Approximate values from a learned model for known or invented materials.

* InGa3N4 [Cm], interstitial H, in the growth that favours it most: ML-r2SCAN with HSE06 band edges (remark: further charges may be stable) defect formation energy E^f for a mid-gap Fermi level 0.99 eV
* HfPb2O6 [C2/c], interstitial H, in the growth that favours it most: ML-r2SCAN with HSE06 band edges (remark: further charges may be stable) defect formation energy E^f for a mid-gap Fermi level -0.46 eV
* zinc monoselenide [P6_3mc, #186], lithium at the zinc position (Li_Zn), at the defect's most favorable μ limit: ML-r2SCAN with HSE06 band edges (remark: further charges may be stable) defect formation energy E^f for a mid-gap Fermi level -0.11 eV
* CuPt2S4 [P2/m, #10], selenium at the sulfur position (Se_S), at the defect's most favorable μ limit: ML-r2SCAN with HSE06 band edges (remark: further charges may be stable) defect formation energy E^f for a mid-gap Fermi level 0.10 eV
* BaCuScSeTe2 [Cmcm, #63], lanthanum at the barium position (La_Ba), at the defect's most favorable μ limit: ML-r2SCAN+rVV10 with HSE06 band edges (remark: further charges may be stable) defect formation energy E^f for a mid-gap Fermi level 0.39 eV
* rhodium diphosphide [P2_1/c, #14], sulfur at the phosphorus position (S_P), at the defect's most favorable μ limit: ML-r2SCAN with HSE06 band edges (remark: further charges may be stable) defect formation energy E^f for a mid-gap Fermi level 0.41 eV
* magnesium metaborate [P2_1, #4], fluorine at the oxygen position (F_O): an ML model of the study of a defect (r2SCAN, against HSE06's band edges) (remark: further charges may be stable) defect formation energy at mid-gap under the most favorable growth conditions 1.31 eV
* F2SSi [Amm2, #38], boron at the silicon position (B_Si): an ML model of the study of a defect (r2SCAN+rVV10, against HSE06's band edges, with one trapped carrier's self-interaction removed) (remark: further charges may be stable) defect formation energy at mid-gap under the most favorable growth conditions 0.95 eV
* BaGeO4 [P2/c, #13], niobium at the germanium position (Nb_Ge), at the defect's most favorable μ limit: ML-r2SCAN with HSE06 band edges (remark: further charges may be stable) defect formation energy E^f for a mid-gap Fermi level 1.11 eV
* AsSbSiZn [Cc, #9], gadolinium at the zinc position (Gd_Zn), at the defect's most favorable μ limit: ML-r2SCAN with HSE06 band edges (remark: further charges may be stable) defect formation energy E^f for a mid-gap Fermi level 2.51 eV
* AsS2Sb2 [C2/m, #12], nitrogen at the sulfur position (N_S), at the defect's most favorable μ limit: ML-r2SCAN+rVV10 with HSE06 band edges (remark: further charges may be stable) defect formation energy E^f for a mid-gap Fermi level 1.99 eV
* Al3FeN4 [Pmn2_1, #31], fluorine at the nitrogen position (F_N): an ML model of the study of a defect (r2SCAN, against HSE06's band edges, with one trapped carrier's self-interaction removed) (remark: further charges may be stable) defect formation energy at mid-gap under the most favorable growth conditions 2.16 eV